# Machine-learning estimates for materials that may not exist

ML-DFT-r2SCAN predicts that a (210) slab of LaAu₂In₄ (space group Pnma, no. 62) has a surface energy of 0.77 J/m². ML-DFT-r2SCAN gives a (001) slab of Fe₅Al₂Ge (space group P4/nmm, no. 129) a surface energy of 1.37 J/m². ML-DFT-r2SCAN predicts that the (001) surface of Ca8Ta3NbO18 (space group P-1) has a surface energy of 1.12 J/m². ML-DFT-r2SCAN gives a (001) slab of calcium diiodide (space group Pbca, no. 61) a surface energy of 0.16 J/m². ML-DFT-r2SCAN predicts that a (001) slab of TlNiRhO₄ (space group P2₁/m, no. 11) has a surface energy of 0.22 J/m². ML-DFT-r2SCAN predicts that a (112̄1) slab of Sr₂AlRe₃O₁₄ (space group P6₂22, no. 180) has a surface energy of 0.44 J/m². ML-DFT-r2SCAN gives a (0001) slab of NiScIO₆ (space group P3̄1c, no. 163) a surface energy of 0.86 J/m². ML-DFT-r2SCAN gives the (010) surface of CuRhAsS2 (space group Cmc21) a surface energy of 0.53 J/m². ML-DFT-r2SCAN gives a (110) slab of Li₂Ni₃O₄ (space group Ibam, no. 72) a surface energy of 0.97 J/m². ML-r²SCAN+rVV10 gives a (001) slab of K₃Te₂Se₂ (space group C2/m, no. 12) a surface energy of 0.26 J/m². ML-r²SCAN+U gives a (102̄) slab of Mg₂MnSnO₆ (space group P2₁/c, no. 14) a surface energy of 1.57 J/m². ML-r²SCAN+rVV10 predicts that a (0001) slab of ZnHfTeO₆ (space group P3̄1c, no. 163) has a surface energy of 0.75 J/m². ML-DFT-r2SCAN predicts that a (101̄) slab of CsIn(HPO₄)₂ (space group P1̄, no. 2) has a surface energy of 0.43 J/m². ML-r²SCAN+rVV10 predicts that a (0001) slab of Tl₆Se₂O (space group P31m, no. 157) has a surface energy of 0.27 J/m². ML-DFT-r2SCAN predicts that a (110) slab of Zn₈PtTe₇ (space group F4̄3m, no. 216) has a surface energy of 0.33 J/m². ML-DFT-r2SCAN gives a (102) slab of Ca₅Zn₄Ga (space group P4/mmm, no. 123) a surface energy of 0.75 J/m².